Estimates for ideal, clean interfaces

compound & theory & remark & work of separation [J/m²] \\
\hline
Pm-3m Cu3Au(110) on Pca21 ZrO2(210) & ML-r2SCAN+rVV10 & this method failed a lab check: work of separation & 1.3 \\
orthorhombic PtSi (011)/bcc Li (100) interface & ML-r2SCAN+rVV10 & - & 2.2 \\
Cmcm YGe3(010) on Im-3m Nb(110) & ML-r2SCAN+rVV10 & - & 4.2 \\
tetragonal Sn (110)/rhombohedral Ni$_{3}$Se$_{2}$ (10$\bar{1}$1) interface & ML-r2SCAN+rVV10 & - & 1.2 \\
Li$_{2}$O (110)/Zr (0001) interface & ML-r2SCAN+rVV10 & this method failed a lab check: a work of adhesion's change between two substrates & 1.7 \\
cubic TmAu (110)/monoclinic CuAl (10$\bar{1}$) interface & ML-r2SCAN+rVV10 & - & 2.5 \\
Fd-3m HfMo2(111) on P63/mmc WS2(0001) & ML-r2SCAN+rVV10 & this method failed a lab check: work of separation & 1.9 \\
α-Al (111)/TiSi$_{2}$ (001) [Fddd] interface & ML-r2SCAN+rVV10 & - & 2.8 \\
tetragonal NbPd$_{3}$ (001)/anti-Ruddlesden-Popper Ca$_{4}$P$_{2}$O (001) interface & ML-r2SCAN+rVV10 & this method failed a lab check: work of separation & 1.7 \\
cubic YZn (111)/hexagonal Be (0001) interface & ML-r2SCAN+rVV10 & - & 2.6 \\
MoO$_{2}$ ($\bar{1}$01)/CuPd (110) interface & ML-r2SCAN+rVV10 & this method has passed no lab check, and failed one on pairs that react & 1.2 \\
cubic GaSb (111)A/hexagonal CdSe (0001)A interface & ML-r2SCAN+rVV10 & - & 0.9 \\
Pnma TiB(001) on Im-3m Li(100) & ML-r2SCAN+rVV10 & - & 2.5 \\
cubic FeNi$_{3}$ (100)/hexagonal TaSi$_{2}$ (10$\bar{1}$1) interface & ML-r2SCAN+rVV10 & - & 4.9 \\
fcc Rh (110)/cubic RbF (100) interface & ML-r2SCAN+rVV10 & this method failed a lab check: work of separation & 0.8 \\
α-Pt$_{2}$Si (101)/cubic GaAs (111)A interface & ML-r2SCAN+rVV10 & this method failed a lab check: work of separation & 1.8 \\
hexagonal VB$_{2}$ (10$\bar{1}$2)/β′-TaRu (110) interface & ML-r2SCAN+rVV10 & - & 5 \\
I41/amd MoB(001) on Pnma Mg2SiO4(100) & ML-r2SCAN+rVV10 & this method failed a lab check: work of separation & 1 \\
Nb$_{2}$C (01$\bar{1}$1)/Ru (0001) interface & ML-r2SCAN+rVV10 & this method has passed no lab check, and failed one on pairs that react & 4.8 \\
cubic Ta$_{3}$Al$_{2}$C (110)/cubic InP (110) interface & ML-r2SCAN+rVV10 & this method failed a lab check: work of separation & 2.3 \\
orthorhombic HfSi (001)/A15 Nb$_{3}$Au (110) interface & ML-r2SCAN+rVV10 & - & 3.7 \\
Y(0001) on NaCl(001) (rock salt structure) & ML-r2SCAN+rVV10 & this method failed a lab check: a work of adhesion's change between two substrates & 0.4 \\
cubic ZnS (110)/rutile CoF$_{2}$ (100) interface & ML-r2SCAN+rVV10 & - & 0.3 \\
Fm-3m HgF2(111) on Fd-3m Ge(111) & ML-r2SCAN+rVV10 & - & 1.9 \\